# Neural-network predictions

Calculations on NbH10C4OS2Cl3 [P1, #1] with ML-HSE06 hybrid DFT yield an estimated band gap including spin-orbit coupling of 3.27 eV. With ML-r2SCAN meta-GGA, we obtain for RhSr6V [P4/mmm, #123] a visible transmittance T_vis at a film thickness of 10 nm of 47.3 %. Calculations on AuCs2P2Zr [P2/m, #10] with ML-r²SCAN+rVV10 yield a density of states at the Fermi level with spin-orbit coupling of 0.327 per eV per atom. With ML-r2SCAN meta-GGA, we obtain for the (102) surface of NdNiGeH [P4/nmm] a mean tensile surface stress (τ_11 + τ_22)/2 of 0.82 N/m.